Surrogate-model predictions

film of Pd(111) on W5Si3(101) (W5Si3 type) | ML-estimated r²SCAN+rVV10 (remark: this method has passed no lab check, and failed one on pairs that react) | ideal work of separation (W_sep): 4.65 J/m²
cubic V3Sb(110)/monoclinic As2Se3(010) interface | ML-estimated r²SCAN+rVV10 (remark: this method failed a lab check: work of separation) | separation work: 3.95 J/m²
cubic HoTl(110)/monoclinic ScTaO4(110) interface | ML-estimated r²SCAN+rVV10 (remark: this method failed a lab check: work of separation) | separation work: 1.85 J/m²
Pnma Pt3Ge2(100) on Cmcm YSi(010) | ML-estimated r²SCAN+rVV10 | separation work: 3.52 J/m²